Read every value below as a machine-learned estimate of what the stated method would give, not as a calculation or measurement. Some random noise has been added.

The binding energy Eb for neutral defects (positive if bound) that surrogate HSE06 assigns to the Znᵢ-O_Ge complex in zinc-blende SiGe (modeled as an ordered alloy) is 2.50 eV.
At the surrogate r2SCAN level, the bulk-to-interface transfer energy (dopant energy at the best interface site minus that in the semiconductor) for Te occupying one Ge site sitting between the NiSi2 film and the Ge(110) surface (remark: an idealized interface) is -1.6 eV.
Property: minimum segregation energy (interface minus semiconductor interior, at the most favourable site); system: substitutional Se at the Lu3Si5/Ge(110) interface (remark: an idealized interface); surrogate r2SCAN value: -2.3 eV.
Within the surrogate r2SCAN approximation, the work of adhesion (energy per area to part the interface into relaxed surfaces, leaving the impurity where the energy is lower) for a film of Al(111) on B-terminated HfB2(0001) (aluminium diboride type) with 8.4 atoms of S per square nanometre at the interface (remark: not checked against measurements) takes the value 1.20 J m-2.
The entry for the K(110)/Si-terminated La2SiO5(010) (X1 oxyorthosilicate type) stack with 1/2 ML of N between the layers (remark: not checked against measurements) records the surrogate r2SCAN relaxed work of separation as 0.99 J m-2.
Using surrogate r2SCAN, we find that the interfacial segregation energy for Se substituting for Ge at the interface of Ge(111) with an overlayer of RhO2 (remark: an idealized interface) is about -2.3 eV.
Checked the surrogate r2SCAN best-site segregation energy for ZrGe (FeB type) on Ge(110) with Cr at an interstitial site at the interface (remark: an idealized interface) and got -2.8 eV.
Based on surrogate r2SCAN, the segregation energy (best interface site versus semiconductor bulk, negative values favour pile-up) for Cu at an interstitial site placed at the TiCu2Al-on-SiGe(110) interface (remark: an idealized interface) is estimated at about -2.2 eV.
With the surrogate r2SCAN+rVV10 functional, the impurity-modified work of separation for the Ir(111)/SrO(110) (rock salt type) interface with F impurities at 8.9e14 cm⁻² (remark: this method failed a lab check: a work of adhesion's change between two substrates) works out to about 1.7 J m-2.
Using surrogate r2SCAN, we find that the segregation energy per atom (most stable interface position minus a position inside the semiconductor) for F at an interstitial site at the SiGe(100) face beneath a layer of GdSi (FeB type) (remark: an idealized interface) is -3.4 eV.
Applied to vanadium at an interstitial site in the interfacial region of MoSi2/Ge(110) (remark: an idealized interface), surrogate r2SCAN gives the bulk-to-interface segregation energy as -2.0 eV.
For a Nb interstitial paired with a Sr-on-Ga substitution in 3C-gallium phosphide, surrogate HSE06 gives the pair binding energy (neutral defects, energy cost of separating the pair) as 2.86 eV.
Using surrogate HSE06, we find that the E_bind for neutral defects (positive = bound) for a phosphorus–carbon defect pair (P(O)–C(Ti)) in rutile O₂Ti is about 2.55 eV.
Evaluating the segregation energy (negative when the best interface site is more stable than a site inside the semiconductor) for substitutional B on the Si site at the junction of Pt3In and Si(110) (remark: an idealized interface) with surrogate r2SCAN gives about -0.58 eV.
For the dopant segregation energy (best interface site relative to the semiconductor interior, negative if the interface is preferred) of the C_Si substitutional defect in the interfacial region of HfW2 (relaxed from COD 1538989)/Si(110) (remark: an idealized interface), surrogate r2SCAN yields -1.4 eV.
